Estimates from a network trained on simulations for possibly hypothetical materials.

Q: What does ML-r²SCAN+rVV10 give for RbLiLa2Se4 (space group Cmcm) (absolute temperature 300 K)?
A: The lattice thermal conductivity κ_pure of isotopically pure material is 1.87 W/mK.

Task: estimate the ML-r²SCAN+rVV10 result for CaAc2Mg5P6 (space group P6_3/m) (temperature: 300).
Answer: isotopically pure average lattice thermal conductivity at room temperature (r2SCAN, BTE) 3.3 W/mK

Q: What does ML-r²SCAN+rVV10 give for NaSbTeO6 (space group P-31c) (absolute temperature 300 K)?
A: The lattice thermal conductivity κ_pure of isotopically pure material is 9.3 W/mK.

Task: estimate the ML-r²SCAN+rVV10 result for Sn2SiS4 (space group P21/m) (at 300 K).
Answer: lattice thermal conductivity κ_pure of isotopically pure material 0.97 W/mK

Task: estimate the ML-r²SCAN+rVV10 result for PdSn2O4 (space group Pbam).
Answer: isotopically pure average lattice thermal conductivity at room temperature (r2SCAN, BTE) 11.9 W/mK

Task: estimate the ML-r²SCAN+U result for Pb7Cr(BO3)6 (space group P-1) (absolute temperature 300 K).
Answer: lattice thermal conductivity κ_pure of isotopically pure material 1.00 W/mK

Q: What does ML-r²SCAN+U give for ZnCoMn2O4 (space group Aem2) (absolute temperature 300 K)?
A: The lattice thermal conductivity κ_pure of isotopically pure material is 15.1 W/mK.

Q: What does ML-DFT (r2SCAN) give for BaRa2VAgO6 (space group P21) (at 300 K)?
A: The lattice thermal conductivity κ_pure of isotopically pure material is 0.77 W/mK.

Q: What does ML-r²SCAN+U give for K6Zr6Mn3V2O24 (space group C2/m) (absolute temperature 300 K)?
A: The lattice thermal conductivity κ_pure of isotopically pure material is 2.76 W/mK.

Q: What does ML-DFT (r2SCAN) give for Sr2Ag2NiO2Se2 (space group I4/mmm) (absolute temperature 300 K)?
A: The lattice thermal conductivity κ_pure of isotopically pure material is 1.11 W/mK.

Task: estimate the ML-DFT (r2SCAN) result for Rb2Pd3US6 (space group Fmmm) (absolute temperature 300 K).
Answer: lattice thermal conductivity κ_pure of isotopically pure material 1.14 W/mK

Task: estimate the ML-DFT (r2SCAN) result for LuPa7O19 (space group C2/m).
Answer: isotopically pure average lattice thermal conductivity at room temperature (r2SCAN, BTE) 5.4 W/mK

Q: What does ML-r²SCAN+rVV10 give for ZnIn2Te2S2 (space group P1) (absolute temperature 300 K)?
A: The lattice thermal conductivity κ_pure of isotopically pure material is 5.0 W/mK.

Task: estimate the ML-r²SCAN+rVV10 result for C16H11N5S2 (space group R3) (temperature: 300).
Answer: isotopically pure average lattice thermal conductivity at room temperature (r2SCAN, BTE) 1.27 W/mK

Q: What does ML-r²SCAN+rVV10 give for RaSc2Al2S5O2 (space group P-1) (absolute temperature 300 K)?
A: The lattice thermal conductivity κ_pure of isotopically pure material is 2.38 W/mK.

Q: What does ML-DFT (r2SCAN) give for CsEuYAgW2O10 (space group C2/c) (absolute temperature 300 K)?
A: The lattice thermal conductivity κ_pure of isotopically pure material is 1.53 W/mK.